Values estimated by a neural network.

When amorphous Si<sub>14.1</sub>Ti<sub>10.6</sub>P<sub>7.4</sub>O<sub>67.9</sub> is calculated with ML-r²SCAN+rVV10 (remark: a learned potential made the glass), the tensile modulus is 64 GPa. When monoclinic BaLi<sub>2</sub>VWO<sub>8</sub> (#14) is calculated with ML-r²SCAN+U, the rigidity modulus is 21.4 GPa.